Estimates, from a fitted model

Columns: ML-estimated melting temperature [K]; ML-estimated bulk modulus [GPa]; ML-estimated Debye temperature [kelvins]
Ca5Sb3O12F (P63/m): 2027 110 441
Rb3PrI6: 882 10 104
F$_{6}$LaRb$_{3}$: 1217 30 221
strontium indium arsenide Sr$_{3}$In$_{2}$As$_{4}$: 1478 46 237
DyGd (R-3m): 1527 40 173
KONa: 1044 40 369
yttrium silicide Y$_{2}$Si: 2063 69 340
SiSbBr: 706 19 164
rubidium indium phosphide Rb$_{3}$InP$_{2}$: 970 20 170
Lu2Re (I4/mcm): 1844 90 183
MnTeF6: 713 18 239
SrAl$_{4}$Cd$_{2}$ intermetallic: 1041 60 327
YWN3: 1886 90 370
Na$_{8}$Sr$_{2}$CeHf$_{2}$O$_{12}$: 1622 74 420
GaCu(PS3)2: 884 34 244
SnXeF$_{6}$: 545 15 182